Surrogate-model predictions

compound & functional & remark & W$_{sep}$ [J/m²] \\
\hline
Au (111)/GeO$_2$ (101) (rutile type) interface & ML-estimated r2SCAN+rVV10 & this method failed a lab check: a work of adhesion's change between two substrates & 0.75 \\
cubic Cu (110)/monoclinic InNbO$_4$ (010) interface & ML-estimated r2SCAN+rVV10 & this method failed a lab check: work of separation & 1.39 \\
cubic V$_3$Sb (100)/W (100) (Im$\bar{3}$m) interface & ML-estimated r2SCAN+rVV10 & - & 5.46 \\
orthorhombic Cu$_2$HgSiS$_4$ (110)/tetragonal SnO$_2$ (100) interface & ML-estimated r2SCAN+rVV10 & - & 0.39 \\